Crystal	Symmetry	Case	Method	Ionization potential [eV]
Cu<sub>2</sub>Ni<sub>3</sub>O<sub>5</sub>	C2/m, #12	(101) surface plane	ML-r2SCAN+U	5.00
Rb<sub>2</sub>AcY<sub>2</sub>I<sub>3</sub>Br<sub>8</sub>	C2/c, #15	(110) surface plane	ML-r2SCAN+rVV10	6.70
KTa(LaO<sub>3</sub>)<sub>2</sub>	Pa-3, #205	(100) surface plane	ML-r2SCAN meta-GGA	4.15
CaBiZnNbO<sub>6</sub>	Pnma, #62	(100) surface plane	ML-r2SCAN meta-GGA	6.28
LiGa<sub>2</sub>TaN<sub>4</sub>	Pmn2<sub>1</sub>, #31	(110) surface plane	ML-r2SCAN meta-GGA	5.68
Ca<sub>14</sub>YMg<sub>2</sub>AsS<sub>16</sub>	C2, #5	(100) surface plane	ML-r2SCAN meta-GGA	4.17
Sr3CrO6	Cmc21	(100) surface	ML-r2SCAN meta-GGA	4.38
HfTiTeO<sub>6</sub>	P-31c, #163	(11-20) surface plane	ML-r2SCAN meta-GGA	6.39
Ge<sub>2</sub>Bi<sub>2</sub>Te<sub>2</sub>Se<sub>3</sub>	P-3m1, #164	(0001) surface plane	ML-r2SCAN+rVV10	5.33
Fe2O3	P-421c	(101) surface	ML-r2SCAN+rVV10	6.13
LiU<sub>2</sub>AlN<sub>5</sub>	R-3m, #166	(10-17) surface plane	ML-r2SCAN+rVV10	3.53
K<sub>2</sub>Pb<sub>2</sub>Ge<sub>2</sub>O<sub>7</sub>	P-3, #147	(0001) surface plane	ML-r2SCAN+rVV10	4.83